Estimated by a model fitted to DFT

hexagonal Nb3Se4(11-20) deposited on hexagonal CaAgAs(10-10); surrogate r²SCAN+rVV10 (remark: this method failed a lab check: work of separation); work of separation W_sep 1.05 J/m2